Estimated by a model fitted to DFT

compound & functional & work of separation [J/m^2] \\
\hline
YAg(110) grown on Ta$_5$Si$_3$(110) & ML-estimated r2SCAN+rVV10 & 3.1 \\